Task: estimate the ML model of the study of a defect (r2SCAN, against HSE06's band edges) result for Arᵢ in AlCaS₄Y (Pnma) (remark: further charges may be stable).
Answer: formation energy of the defect with the Fermi level at mid-gap, under growth conditions that favour it 2.3 eV

Task: estimate the ML-r2SCAN with HSE06 band edges result for Nb6C5 on BeTe(001) (remark: this method failed a lab check).
Answer: electron injection barrier 1.8 eV